Machine-learning estimates for real and hypothetical materials (not first-principles results)

ML-r2SCAN+rVV10 run on CoSi2(111)/ML phosphorene junction finished: unrelaxed work of separation = 1.28 J/m²
ML-r2SCAN+rVV10 run on AgInTe2(001)/Ba3P4(010) interface (remark: this method failed a lab check) finished: work of separation = 0.85 J/m²
ML-r2SCAN+U+rVV10 run on Cu1 O4 Pr2(1 0 3) surface (I4/mmm) (remark: 4f levels left out) finished: ionization potential = 5.65 eV
ML-r2SCAN+rVV10 with HSE06 band edges run on film of monoclinic Ga2O3(100) on MgAl2O4(110) finished: valence offset (film less substrate) = 0.12 eV
ML-r2SCAN meta-GGA run on Mg2 Ru3 Ta2 (I4/mmm) finished: estimated band gap = 0.00 eV
ML-HSE06 + SOC run on GaAs0.9375P0.0625/Al0.4375Ga0.5625As0.75Sb0.25 on GaAs(001) (remark: this method failed a lab check) finished: hole barrier from the first layer into the second = -0.20 eV
ML-r2SCAN+rVV10 run on Ag2 S6 Sn5 V2 (P-42m) finished: estimated band gap = 0.00 eV
ML-r2SCAN meta-GGA run on Mg3Pt2Ag (P42/nmc) finished: estimated band gap = 0.00 eV
ML-r2SCAN meta-GGA run on amorphous Ca65La23Zr12 (remark: a learned potential made the glass; the modulus is about 15% above a fully relaxed glass's) finished: Young's modulus = 20.5 GPa
ML-r2SCAN meta-GGA run on gallium in hexagonal close-packed cobalt at 400 K finished: free energy of segregation to grain boundaries = -0.18 eV
ML-HSE06 + SOC run on CdSe0.1875Te0.8125/Hg0.0625Mg0.9375Te on CdTe(110) (remark: this method failed a lab check) finished: electron barrier from the first layer into the second = 1.01 eV
ML-r2SCAN+rVV10 with HSE06 band edges run on Ni(001) on Ga2O3(01−12) (corundum structure) finished: electron barrier = 1.41 eV